Surrogate-model predictions

surrogate r2SCAN+rVV10 gives the Nb(110)/SrMoO4(112) interface (remark: this method failed a lab check: a work of adhesion's change between two substrates) a separation work of 1.7 J/m².
surrogate r2SCAN+rVV10 gives I4/mmm Rb2CaH4(001) on Fm-3m BaS(100) an ideal work of separation (W_sep) of 0.55 J/m².
surrogate r2SCAN+rVV10 predicts that ErAs(100) (Fm-3m) on top of Cu3VSe4(100) (P-43m) (remark: this method failed a lab check: work of separation) has an ideal work of separation (W_sep) of 1.05 J/m².
surrogate r2SCAN+rVV10 gives P6/mmm AlB2(10-11) on Im-3m Na(111) an ideal work of separation (W_sep) of 1.21 J/m².
surrogate r2SCAN+rVV10 predicts that the Ag(001)/bixbyite-type In2O3(110) interface (remark: this method failed a lab check: a work of adhesion's change between two substrates) has a separation work of 1.27 J/m².
surrogate r2SCAN+rVV10 predicts that PtSi(100) (Pnma) on top of Ag3Sn(100) (Pmmn) has an ideal work of separation (W_sep) of 2.11 J/m².
surrogate r2SCAN+rVV10 predicts that Ti2GaN(0001) (P6_3/mmc) on top of La3TaO7(110) (Cmcm) (remark: this method failed a lab check: work of separation) has an ideal work of separation (W_sep) of 1.71 J/m².
surrogate r2SCAN+rVV10 predicts that PdSb2(110) (Pa-3) on top of RbCaF3(110) (Pm-3m) (remark: this method failed a lab check: work of separation) has an ideal work of separation (W_sep) of 0.57 J/m².